Output of a DFT surrogate (not simulated directly).

We ran ML-r²SCAN+rVV10 with HSE06 band edges on the tetragonal MnGa(001)/orthorhombic Mg2SiO4(100) interface (remark: this method failed a lab check) and found that its electron barrier is 2.4 eV.
We ran ML-r²SCAN+rVV10 with HSE06 band edges on the cubic TbMg(111)/cubic SrO(100) interface (remark: this method failed a lab check; 4f levels left out) and found that its electron barrier is 0.3 eV.
We ran ML-r²SCAN+rVV10 with HSE06 band edges on P41212 Ti5Si4(100) on Pnma Sr2Sn(100) (remark: this method failed a lab check) and found that its electron barrier is 0.2 eV.
When the cubic NbN(100)/SiO2(001) (P41212) interface is calculated with ML-r²SCAN+rVV10 with HSE06 band edges (remark: this method failed a lab check), the electron barrier is 3.1 eV.